Surrogate-model predictions

crystal; theory; remark; interface separation energy [J m-2]
film of orthorhombic Sr2GeSe4(100) on cubic Mg2Si(110); ML-estimated r2SCAN+rVV10; -; 0.8
film of rhombohedral RbDyO2(10-14) on tetragonal PrOCl(001); ML-estimated r2SCAN+rVV10; -; 0.3
P63/mcm Zr5Si3(10-10) on Cmcm ScGe2(021); ML-estimated r2SCAN+rVV10; -; 3.2
film of cubic SrPd2(100) on cubic Li(110); ML-estimated r2SCAN+rVV10; -; 1.9
film of rhombohedral Ni3S2(10-11) on trigonal Ag2F(01-11); ML-estimated r2SCAN+rVV10; -; 1.1
film of hexagonal GaS(0001) on cubic C(110); ML-estimated r2SCAN+rVV10; -; 0.3
film of orthorhombic Ta5B6(010) on rhombohedral MgCN2(01-12); ML-estimated r2SCAN+rVV10; this method failed a lab check: work of separation; 1.1
P63/mcm Sc5Si3(10-10) on Cmcm YSi(001); ML-estimated r2SCAN+rVV10; -; 2.1
P6/mmm YbSi2(11-20) on I4/m Nb4N5(001); ML-estimated r2SCAN+rVV10; -; 1.6
I4/mmm In(110) on Cc Cu2SnS3(010); ML-estimated r2SCAN+rVV10; this method failed a lab check: work of separation; 1
Cmcm ZrGe2(010) on R-3m SmSI(0001); ML-estimated r2SCAN+rVV10; this method failed a lab check: work of separation; 0.7
film of orthorhombic TiB(001) on tetragonal TiAl3(001); ML-estimated r2SCAN+rVV10; -; 3.9
P42/mnm IrO2(100) on P63/m PrBr3(10-10); ML-estimated r2SCAN+rVV10; this method failed a lab check: work of separation; 1.1
Fm-3m Co2MnSi(111) on I4/m Ti5Se4(100); ML-estimated r2SCAN+rVV10; -; 2.4
P63/mmc Cd(0001) on F-43m AlAs(110); ML-estimated r2SCAN+rVV10; this method failed a lab check: work of separation; 0.6
film of cubic ZrC(100) on orthorhombic Au2O3(100); ML-estimated r2SCAN+rVV10; this method failed a lab check: work of separation; 3.1
film of monoclinic Ni3Sn4(001) on trigonal PtSe2(0001); ML-estimated r2SCAN+rVV10; -; 0.8
film of cubic Fe(110) on trigonal Te(10-10); ML-estimated r2SCAN+rVV10; this method failed a lab check: work of separation; 2.3
film of cubic DyH2(111) on W(111) (Pm-3n); ML-estimated r2SCAN+rVV10; -; 3.2
film of cubic TbZn(110) on cubic PtAl(110); ML-estimated r2SCAN+rVV10; -; 3.3
Fm-3m Pd(100) on Pnma LaScO3(100); ML-estimated r2SCAN+rVV10; this method failed a lab check: work of separation; 1.6
film of orthorhombic RuB2(001) on cubic ZrC(100); ML-estimated r2SCAN+rVV10; -; 2.4
film of hexagonal MgB2(10-10) on rhombohedral SrNiF6(11-20); ML-estimated r2SCAN+rVV10; this method failed a lab check: work of separation; 4.1
film of hexagonal BN(0001) on trigonal La2O3(0001); ML-estimated r2SCAN+rVV10; -; 0.4